Read every value below as a machine-learned estimate of what the stated method would give, not as a calculation or measurement. Some random noise has been added.

This section concerns a vacancy of In next to interstitial Li in zinc-blende InP (F-43m), whose binding energy (positive if they attract) (between neutral defects) in ML-predicted HSE is 2.89 eV.
Within ML-predicted HSE, the association energy (neutral defects, positive if bound) for Fe on Ge's site next to Te on O's site in alpha-quartz GeO2 (P3121) comes to 1.6 eV.
With exchange and correlation described by ML-predicted HSE, the binding energy (positive if they attract) (between neutral defects) for a defect pair of platinum in an interstitial position and platinum in an interstitial position (Pt_i–Pt_i) in cubic Y2O3 is about 1.19 eV.
We report the ML-predicted HSE binding energy (positive if they attract) (between neutral defects) for the (V_O–Ag_i) defect complex in rhombohedral perovskite LaAlO3 as 4.01 eV.
With exchange and correlation described by ML-predicted HSE, the binding energy of the complex for neutral pair from neutral constituents (positive if bound) for the V_O-Na_La complex in hexagonal lanthanum sesquioxide is 5.7 eV.
With the ML-predicted HSE functional, the binding energy (neutral defects, isolated defects minus complex) for a gallium–fluorine defect pair (GaSi–FC) in 4H-SiC works out to 4.0 eV.
